Within ML-r2SCAN+U, RaMn2O(NbO4)2 (space group C2) is found to have a CBM effective mass of 2.9 m_e. Within ML-r2SCAN+rVV10, the CoAl(110)/Al2SiO5(101) (andalusite structure) interface (remark: this method failed a lab check) is found to have an interfacial cleavage energy of 0.87 J/m².